formula; symmetry; system; method; remark; result
amorphous Ni₈₁P₁₂Al₇; -; -; ML-r²SCAN; a learned potential made the glass; ΔEf -0.20 eV/atom
HfTi7AlZn2In; R3; -; ML-PBEsol + SOC; -; intrinsic resistivity at 300 K 125 uOhm cm
Bi₂SiO₅; No. 14; (Bi_Si + Si_Bi) defect complex, charge: 0; ML-r²SCAN; -; close anti-site pair energy 2.72 eV
Ru in Ir at 600 K; -; -; ML-r²SCAN; -; free energy of grain boundary segregation -0.07 eV
Tb3ThC2; R-3m; -; ML-r²SCAN; -; orientation-averaged linear expansion coefficient α(300 K) 7.3 10⁻⁶/K
Na₂Mg₃Fe₂₄S₄O₂₇; No. 12; -; ML-r2SCAN+U; -; compression modulus 141 GPa
Zr₃Ni₃GeP₂; No. 36; -; ML-r²SCAN; -; modulus of rigidity 91 GPa
NaCoAsO₄; No. 5; -; ML-r2SCAN+U and HSE06; -; optical permittivity ε_opt 2.89
Fm3̄m NaF(100)/P3₁21 AlAsO₄(011̄2) interface; -; -; ML-r2SCAN+rVV10 with HSE06 band edges; -; valence band offset Ev(NaF) − Ev(AlAsO₄) -0.67 eV
V₆ZnRh; No. 65; -; ML-r²SCAN; -; formation energy from the elements -0.16 eV/atom
Mg₃In₂Si₃O₁₂; No. 230; Li_Mg defect; ML-DD-RSH-CAM; further charges may be stable; E(0/-) - E_VBM 2.28 eV
KO3; R3m; -; ML-r2SCAN and HSE06; -; εs 4.79
Sr2GeO4; Pna21; In on Ge's site, in the growth that favours it most; ML-r2SCAN with HSE06 band edges; further charges may be stable; formation energy for EF in the middle of the band gap 0.89 eV
ordered NaMg₀.₇₅Zn₂Cd₀.₂₅F₇; No. 74; (110) surface, from the bulk band edges; ML-HSE06; -; VBM depth below vacuum 9.14 eV
BaSrAg2O6; P21; -; ML-r²SCAN; -; modulus of rigidity 30.8 GPa
interface of LaInO₃ with PbTiO₃ (substrate: BaGeO₃(001)); -; -; an ML model of a dielectric-dependent hybrid + SOC; this method failed a lab check; valence band offset Ev(LaInO₃) − Ev(PbTiO₃) -0.89 eV
interface of In₀.₅Al₀.₁₈₇₅Ga₀.₃₁₂₅P with In₀.₃₁₂₅Ga₀.₆₈₇₅As₀.₅P₀.₅ (substrate: GaAs(001)); -; -; ML-HSE06 + SOC; this method failed a lab check; conduction band offset Ec(In₀.₃₁₂₅Ga₀.₆₈₇₅As₀.₅P₀.₅) − Ec(In₀.₅Al₀.₁₈₇₅Ga₀.₃₁₂₅P) -0.29 eV
ScMnNi; No. 74; (011) surface; ML-r²SCAN; -; electron work function 3.15 eV
Ba₂MgBr₆; No. 164; -; ML-HSE06; -; estimated band gap Eg 5.24 eV
Sr₄NiO₅; No. 164; (112̄2) surface; ML-r2SCAN+U+rVV10; -; VBM depth below vacuum 3.52 eV
Hg0.375Zn0.625S/Al0.25Ga0.75As0.625Sb0.375 on Si(001); -; -; ML-HSE06 + SOC; this method failed a lab check; conduction band offset Ec(Al₀.₂₅Ga₀.₇₅As₀.₆₂₅Sb₀.₃₇₅) − Ec(Hg₀.₃₇₅Zn₀.₆₂₅S) 0.69 eV
Mn3F8; Cmmm; -; ML-r2SCAN+U+rVV10; -; formation energy from the elements -2.79 eV/atom
GdAlW3O12; C2/c; -; ML-HSE06, on the structure from r2SCAN+U; -; optical permittivity ε_opt 3.05
amorphous Si₀.₅₁Al₀.₂₄Ca₀.₂₅O₀.₂₇N₀.₉₁; -; -; ML-r2SCAN+rVV10; a learned potential made the glass; ΔEf -1.70 eV/atom